A fitted model's guesses (not calculations)

ML-r2SCAN+U predicts that the CaLaCrTiO6 (1 1 -3) surface in Pc has a surface energy of 1.46 J/m2. ML-r2SCAN+rVV10 with HSE06 band edges predicts that LiF(100) on GeS(100) has a valence offset (film less substrate) of -4.52 eV. ML-r2SCANh predicts that ScGa7P8 in P-4m2 (remark: without LO-TO splitting) has a highest zone-center phonon frequency of 409 cm-1. ML-r2SCAN+rVV10 gives 1L SnSe2 on a Mg(10-10) electrode a unrelaxed work of separation of 5.85 J/m².